Calculated results with some random noise added

Calculations on Cu interstitial migration in monoclinic hafnium(IV) oxide (1+ charge state) with approximate DFT-r2SCAN yield an Em in the (1 0 0) plane of 1.8 eV.

With approximate DFT-HSE06, we obtain for Ca on Ga's site next to Sc on Ga's site in wurtzite GaN (P63mc) a transition level ε(0/-) measured down from the CBM of 3.1 eV.

Calculations on B(C)-Cl(C) in 4H-carborundum with approximate DFT-HSE06 yield a transition level ε(2+/+) measured from the VBM of 2.45 eV.

Calculations on He interstitial migration in θ-aluminum(III) oxide (neutral charge state) with approximate DFT-r2SCAN yield a ΔEm ([0 1 0] direction) of 0.49 eV.